Output of a DFT surrogate (not calculations):

[ML-r2SCAN] CdMg7O2Se14 [I4/mcm, tetragonal]: electron effective mass = 0.53 m_e
[an ML model of a learned potential] amorphous Ge29S32Se5Si34: density = 3.08 g/cm³
[ML-r2SCAN] Cs2Te4Zn3 [Ibam, orthorhombic]: mean lattice thermal conductivity with one isotope of each element at 300 K by the Boltzmann equation in r2SCAN = 0.82 W/(m K)
[ML-HSE06+SOC] SiGe (Ge fraction 0.78125)/ZnSeTe (Te fraction 0.1875) heterojunction, coherently strained to (110)-oriented Ge (remark: this method failed a lab check): hole barrier from the first layer into the second = 1.07 eV
[ML-r2SCAN] Cs4CdSbAs [R3m], at 300 K: isotopically pure lattice thermal conductivity = 0.39 W/(m K)
[ML-r²SCAN with HSE06 band edges] IrGe on AlGaN2(10-10) (remark: this method failed a lab check): electron barrier = 1.95 eV
[ML-HSE06+SOC] Al0.375Ga0.625As0.6875P0.3125/AlP on GaAs0.3125P0.6875(001) (remark: this method failed a lab check): electron barrier from the first layer into the second = -0.50 eV
[ML-r²SCAN+rVV10 with HSE06 band edges] GaSr2Te5Y [Cmc2_1, orthorhombic], Sr_Y (remark: further charges may be stable): transition level above valence band (0/-1) = 0.09 eV
[ML-r2SCAN] MoSb [P-6m2], (10-11) surface: adsorption energy of CO by r2SCAN = -2.10 eV
[ML-r2SCAN] ordered Mn2In0.5Al0.5 [Amm2, orthorhombic], (010) surface: work function = 4.27 eV
[ML-r2SCAN] GeN4Sc2Zn [Pmn2_1, orthorhombic]: static dielectric constant = 13.3
[ML-r2SCAN] Sn4As3/β-Ga2O3 (100) contact: interface energy = 1.12 J/m²
[ML-r2SCAN] CaNiIn6 [P4/mmm], (101) surface: work function = 3.75 eV
[ML-r2SCAN] LiAlC [Fddd]: formation energy = -0.16 eV/atom
[ML-r2SCAN] Au2BaSn [P-62c, hexagonal], (0001) surface: work function = 2.65 eV
[ML-r²SCAN+rVV10] bilayer BiOI (remark: this method failed a lab check): work of separation = 0.270 J/m²
[ML-r2SCAN] AlBiO3 [P2_1/c, monoclinic] (remark: without LO-TO splitting): highest zone-center phonon = 818 cm-1
[ML-r2SCAN] BaGeZn [P4/nmm, tetragonal], V_Ge (q = 0), Ge-rich conditions: formation energy = 1.93 eV
[ML-r²SCAN with HSE06's shift] amorphous Sr57K22Zr21 oxide (remark: a learned potential made the glass; this method failed a lab check): predicted Tauc gap = 4.24 eV
[ML-r2SCAN] Ba3ZnIrO6 [R-3c] (remark: without LO-TO splitting): highest zone-center phonon = 616 cm-1
[ML-PBEsol+SOC] Lu6Se2S [C2/m]: resistivity at 300 K = 79 μΩ cm
[ML-HSE06] Ag2S10Sc4Te5Y14 [Cmcm, orthorhombic]: predicted band gap = 0.00 eV
[ML-r²SCAN+rVV10 with HSE06 band edges] ruthenium aluminide (110)/silica (111) (α-cristobalite structure) interface: electron barrier = 4.49 eV
[ML-r2SCAN] crystalline Ti3AlN4/alumina (remark: a learned potential made the glass): unrelaxed work of separation = 1.45 J/m²